Machine-learning estimates, not calculations

I41/amd YSi2(001) on Pm-3m SrTl(110)
functional: ML-estimated r2SCAN+rVV10
work of separation: 1.54 J m⁻²

MnS (100) on a SrTe (100) substrate
functional: ML-estimated r2SCAN+rVV10
work of separation: 0.51 J m⁻²

CuAu (101) on a rutile-structured OsO2 (110) substrate
functional: ML-estimated r2SCAN+rVV10
remark: this method has passed no lab check, and failed one on pairs that react
work of separation: 1.59 J m⁻²

TaGe2 (10-10) on a hexagonal CdS (11-20) substrate
functional: ML-estimated r2SCAN+rVV10
remark: this method failed a lab check: work of separation
work of separation: 1.35 J m⁻²